Task: estimate the ML-r²SCAN+rVV10 with HSE06 band edges result for Fm-3m Au(100) on Fd-3m ZnGa2O4(110), fit 3 (remark: this method failed a lab check).
Answer: Φ_Bn 1.12 eV

Q: What does ML-r²SCAN+rVV10 with HSE06 band edges give for orthorhombic MgSiN2(100) contacted by hexagonal NbAu2(10-10) (remark: this method failed a lab check)?
A: The Φ_Bn is 2.86 eV.

Q: What does ML-r²SCAN+rVV10 with HSE06 band edges give for cubic BaO(100) contacted by cubic TiN(100) (remark: this method failed a lab check)?
A: The Φ_Bn is -0.01 eV.

Task: estimate the ML-r²SCAN+rVV10 with HSE06 band edges result for Pm-3m ScPd3(110) on Ia-3 AgSbF6(110) (remark: this method failed a lab check).
Answer: Φ_Bn 0.36 eV

Q: What does ML-r²SCAN+rVV10 with HSE06 band edges give for hexagonal SrCuAs(10-10) contacted by cubic AuZn(100) (remark: this method failed a lab check)?
A: The Φ_Bn is 0.67 eV.

Q: What does ML-r²SCAN+rVV10 with HSE06 band edges give for Fm-3m Al(111) on Pnma Sr2Si(001) (remark: this method failed a lab check)?
A: The Φ_Bn is 0.40 eV.

Task: estimate the ML-r²SCAN+rVV10 with HSE06 band edges result for cubic RbI(100) contacted by orthorhombic Nb2B3(010) (remark: this method failed a lab check).
Answer: Φ_Bn 0.51 eV

Q: What does ML-r²SCAN+rVV10 with HSE06 band edges give for trigonal BaMg2Sb2(10-11) contacted by fcc Ni(100) (remark: this method failed a lab check)?
A: The Φ_Bn is 0.21 eV.

Q: What does ML-r²SCAN+rVV10 with HSE06 band edges give for rhombohedral GeSb2Te4(0001) contacted by trigonal ZrTe2(0001) (remark: this method failed a lab check)?
A: The Φ_Bn is 0.34 eV.

Q: What does ML-r²SCAN+rVV10 with HSE06 band edges give for hexagonal K3P(10-10) contacted by cubic Laves phase NdMg2(111), fit 2 (remark: this method failed a lab check; 4f levels left out)?
A: The Φ_Bn is -0.08 eV.

Q: What does ML-r²SCAN+rVV10 with HSE06 band edges give for tetragonal SnO2(110) contacted by face-centered cubic Rh(100) (remark: this method failed a lab check)?
A: The Φ_Bn is 0.05 eV.

Task: estimate the ML-r²SCAN+rVV10 with HSE06 band edges result for ReO3-type UO3(100) contacted by CuAu-I-type MnPt(001), fit 3 (remark: this method failed a lab check).
Answer: Φ_Bn 0.37 eV

Task: estimate the ML-r²SCAN+rVV10 with HSE06 band edges result for cubic SiC2N4(111) contacted by tetragonal TaTe4(100) (remark: this method failed a lab check).
Answer: Φ_Bn 3.39 eV

Task: estimate the ML-r²SCAN+rVV10 with HSE06 band edges result for monoclinic MgGeO3(110) contacted by face-centered cubic Ag(110) (remark: this method failed a lab check).
Answer: Φ_Bn 0.49 eV

Task: estimate the ML-r²SCAN+rVV10 with HSE06 band edges result for cubic RuSe2(100) contacted by α-Al(100) (remark: this method failed a lab check).
Answer: Φ_Bn -0.18 eV

Task: estimate the ML-r²SCAN+rVV10 with HSE06 band edges result for monoclinic Cu2SiSe3(010) contacted by TaN(11-20) (P-62m) (remark: this method failed a lab check).
Answer: Φ_Bn 0.84 eV

Task: estimate the ML-r²SCAN+rVV10 with HSE06 band edges result for rhombohedral RbLuO2(0001) contacted by tetragonal TaO2(100) (remark: this method failed a lab check).
Answer: Φ_Bn 4.41 eV

Q: What does ML-r²SCAN+rVV10 with HSE06 band edges give for tetragonal BPO4(100) contacted by tetragonal Ta2Si(101) (remark: this method failed a lab check)?
A: The Φ_Bn is 2.68 eV.

Task: estimate the ML-r²SCAN+rVV10 with HSE06 band edges result for cubic AlAs(111)A contacted by β-Ta2N(11-2-1), fit 2 (remark: this method failed a lab check).
Answer: Φ_Bn 0.81 eV

Task: estimate the ML-r²SCAN+rVV10 with HSE06 band edges result for orthorhombic TaVO5(010) contacted by CaF2-type NiSi2(110) (remark: this method failed a lab check).
Answer: Φ_Bn 0.02 eV

Task: estimate the ML-r²SCAN+rVV10 with HSE06 band edges result for orthorhombic PbCl2(001) contacted by tetragonal TaO2(100) (remark: this method failed a lab check).
Answer: Φ_Bn 0.47 eV

Q: What does ML-r²SCAN+rVV10 with HSE06 band edges give for trigonal CaMg2As2(10-11) contacted by cubic TbHg(100) (remark: this method failed a lab check; 4f levels left out)?
A: The Φ_Bn is 0.26 eV.

Task: estimate the ML-r²SCAN+rVV10 with HSE06 band edges result for TlAgS(001) (Pnma) contacted by hexagonal TiB2(10-11) (remark: this method failed a lab check).
Answer: Φ_Bn 0.30 eV

Q: What does ML-r²SCAN+rVV10 with HSE06 band edges give for orthorhombic AlInN2(100) [wurtzite (11-20)] contacted by trigonal Ta2C(0001) (remark: this method failed a lab check)?
A: The Φ_Bn is 0.21 eV.